Learned estimates of DFT results for real and hypothetical materials (not simulated directly)

Calculations on an arsenic antisite on the silicon site in cadmium silicon arsenide (CdSiAs₂) (space group I-42d) with ML-DD-RSH-CAM (remark: further charges may be stable) yield an ε(0/-) − Ev of 1.40 eV.
Calculations on a phosphorus antisite on the aluminum site in ordered AlAs₀.₂₅P₀.₇₅ (space group P-43m) with ML-HSE06 (remark: further charges may be stable) yield an ε(0/-) − Ev of 2.11 eV.
Calculations on sulfur incorporated on the fluorine sublattice in BaZn(CO₃)F₂ (space group P6₃/m) with ML-HSE06 (remark: further charges may be stable) yield an ε(0/-) − Ev of 2.98 eV.
Calculations on W on Ta's site in TaO(AsO4) (space group P4/n) with ML-DD-RSH-CAM (remark: further charges may be stable) yield an ε(0/-) − Ev of 5.32 eV.
With ML-r2SCAN+rVV10 with HSE06 band edges, we obtain for a selenium monovacancy in germanium selenide (GeSe) (space group P-6m2) (remark: further charges may be stable) an ε(0/-) − Ev of 0.28 eV.
Calculations on Co on Al's site in Ag2Al2Se3S (space group C2) with ML-r2SCAN with HSE06 band edges (remark: further charges may be stable) yield an ε(0/-) − Ev of 0.88 eV.
With ML-HSE06, we obtain for a tellurium antisite on the magnesium site in Mg₃BeTe₄ (magnesium beryllium telluride) (space group I-42m) (remark: further charges may be stable) an ε(0/-) − Ev of 1.90 eV.
With ML-r2SCAN+rVV10 with HSE06 band edges, we obtain for fluorine incorporated on the tellurium sublattice in Li₂Te₃ (lithium telluride) (space group Pnma) (remark: further charges may be stable) an ε(0/-) − Ev of 0.29 eV.
With ML-HSE06, we obtain for interstitial O in Bi4V2O11 (space group Cm) (remark: further charges may be stable) an ε(0/-) − Ev of 1.33 eV.
With ML-r2SCAN with HSE06 band edges, we obtain for Fe on Ta's site in Y3TaO7 (space group C2221) (remark: further charges may be stable) an ε(0/-) − Ev of 1.46 eV.
Calculations on Cr on Sn's site in ZnSnP2 (space group P43212) with ML-r2SCAN with HSE06 band edges (remark: further charges may be stable) yield an ε(0/-) − Ev of 0.86 eV.
Calculations on silicon incorporated on the nitrogen sublattice in triphosphorus pentanitride (P₃N₅) (space group C2/c) with ML-HSE06 (remark: further charges may be stable) yield an ε(0/-) − Ev of 1.77 eV.